Estimates for ideal, clean interfaces

{"formula": "I4/mcm W5Si3(101) on Cmcm Al2TiO5(010)", "xc": "surrogate r²SCAN+rVV10", "remark": "this method failed a lab check: work of separation", "work of separation [J/m²]": 1.5}
{"formula": "Pm-3m LaPd3(110) on P3121 GeO2(10-11)", "xc": "surrogate r²SCAN+rVV10", "remark": "this method failed a lab check: work of separation", "work of separation [J/m²]": 2.4}